# ML estimates (not calculations)

TiSmSi(001) slab in #129 by ML-r²SCAN -> workfunction 2.7 eV